Estimates, from a fitted model

Columns: ML-estimated transverse sound velocity [km/s]; ML-estimated highest phonon frequency [cm⁻¹]; ML-estimated Debye temperature [K]; ML-estimated Young's modulus E [gigapascals]
Eu₀.₈₅Sn₀.₁₅ZnGeS₄ (Fddd, no. 70): 2.28, 415, 259, 56
HfGe$_{2}$Ni$_{2}$: 2.25, 321, 308, 140
ordered K$_{3}$In$_{0.5}$Ga$_{1.5}$Sb$_{3}$: 1.63, 225, 171, 25.7
Cd$_{2}$SiH$_{2}$O$_{5}$: 2.42, 2536, 348, 75
FeI3Si2: 1.69, 454, 169, 32.4
intermetallic MgTiPd$_{2}$Bi$_{2}$: 1.89, 258, 215, 88
intermetallic ZrMoGa (P6$_{3}$/mmc): 3.09, 291, 355, 209
barium strontium oxide Ba$_{0.25}$Sr$_{0.75}$O: 3.11, 320, 374, 127
In$_{4}$Se$_{2.35}$S$_{0.65}$: 1.80, 253, 196, 47.1
titanium cobalt boride TiCo$_{0.197}$B$_{1.773}$: 6.6, 858, 991, 480
As$_{2}$KS$_{2}$: 1.62, 381, 179, 20.0
CaV$_{2}$IO$_{9}$: 2.75, 994, 360, 71
sodium strontium aluminum arsenide Na$_{3}$Sr$_{3}$AlAs$_{4}$: 2.48, 332, 260, 55
promethium sulfide Pm$_{2}$S$_{3}$: 2.71, 314, 309, 98
Mg$_{2}$Si$_{0.392}$Ge$_{0.098}$Sn$_{0.5}$Bi$_{0.01}$: 3.55, 274, 419, 88
H$_{17}$C$_{4}$N$_{11}$ (P2$_{1}$/m): 2.28, 4125, 358, 20.6